Surrogate-model predictions

α-quartz SiO2, Cu at an interstitial site directly beside a single H interstitial; ML-estimated HSE06; pair binding energy (Cu_i(+1) + H_i(-1) → Cu_i–H_i(0)): 2.32 eV